Estimated by a model fitted to DFT

AlN, pair made of Mg incorporated on the Al sublattice and I incorporated on the N sublattice; surrogate DFT-HSE06 (remark: shallow levels aren't counted); (−1/+1) CTL above the VBM: 4.92 eV
4H-SiC [P63mc], Sb on Si's site next to interstitial Na; ML-predicted DFT-HSE06; binding energy for p-type limit, E_F = E_v (positive = bound): -0.39 eV
GaN, pair made of Re incorporated on the Ga sublattice and B incorporated on the Ga sublattice; ML-estimated DFT-HSE06; binding energy for (B(Ga)-Re(Ga))⁺³ from B(Ga)⁰ + Re(Ga)⁺³ (positive = bound): 0.26 eV
monoclinic HfO₂ [P2₁/c, no. 14], pair made of a N interstitial defect and a missing Hf atom; ML-estimated DFT-HSE06; binding energy for (v(Hf)-Nᵢ)⁻² from v(Hf)⁻⁴ + Nᵢ⁺² (positive = bound): 4.74 eV
HfZrO₄ [Pc, no. 7], pair made of a missing O atom and Se incorporated on the O sublattice, ordered alloy structure; surrogate DFT-HSE06; binding energy for (Se(O)-v(O))⁺⁸ from Se(O)⁺⁶ + v(O)⁺² (positive = bound): -0.69 eV
alpha-Al2O3 [R-3c], Hf on Al's site next to interstitial Fe; estimated DFT-HSE06; binding energy for (Hf(Al)-Feᵢ)⁺³ from Hf(Al)⁺¹ + Feᵢ⁺² (positive = bound): -0.7 eV
monoclinic ZrO2 [P21/c], Mg on Zr's site next to W on Zr's site; ML-DFT-HSE06 (remark: shallow levels aren't counted); (−1/0) CTL above the VBM: 3.4 eV
alpha-quartz SiO₂ [P3₂21, no. 154], pair made of a Cu interstitial defect and Ba incorporated on the Si sublattice; ML-estimated DFT-HSE06 (remark: shallow levels aren't counted); (+1/+2) CTL below the CBM: 7.22 eV
GaAs, pair made of La incorporated on the Ga sublattice and Be incorporated on the Ga sublattice; ML-estimated DFT-HSE06; binding energy for (Be(Ga)-La(Ga))⁻¹ from Be(Ga)⁻¹ + La(Ga)⁰ (positive = bound): 0.21 eV